However they are worded, all statements below give machine-learned estimates of the named method's results, not calculations or measurements. Some random noise has been added.

Next is the interface between Sb(0001) and Al2O3(0001) (corundum structure) containing 4.4 atoms/nm² of B (remark: this method failed a lab check: a work of adhesion's change between two substrates), where ML-estimated r2SCAN+rVV10 puts the work of adhesion (energy per area to part the interface into relaxed surfaces, leaving the impurity where the energy is lower) at about 0.90 J/m².
Within the ML-estimated HSE06 approximation, the interstitial-to-cluster binding energy for interstitial Au bound to a vacancy whose nearest neighbours include three Be in silicon (remark: all defects neutral) takes the value 4.5 eV.
The entry for tetragonal SrTiO3 containing the Bi_Sr substitutional defect and W at an interstitial site as nearest neighbours records the ML-estimated HSE06 binding energy (neutral pair relative to its separate neutral parts, positive if bound) as about 1.2 eV.
With ML-estimated r2SCAN+rVV10, the work of separation after relaxation for the Os(0001)/rhenium diboride-type ReB2(11-20) interface with 1.3e15 Cl atoms per square centimetre (remark: this method has passed no lab check, and failed one on pairs that react) is 2.27 J/m².
In the ML-estimated HSE06 description of Y substituting for Ge next to Ag occupying one Si site in SiGe, the neutral binding energy (referenced to the two isolated neutral defects, positive if pairing is favoured) is about 2.3 eV.
ML-estimated HSE06 | a single In2N2V defect in Si (Fd-3m) | cluster binding energy (isolated neutral vacancy and dopants minus the neutral cluster) | 7.3 eV
The table lists the ML-estimated HSE06 binding energy (neutral pair relative to its separate neutral parts, positive if bound) for substitutional Al on the Ge site and one H atom in place of a host Si atom on neighbouring sites in SiGe, ordered as zinc blende (the real alloy is random) as 1.0 eV.
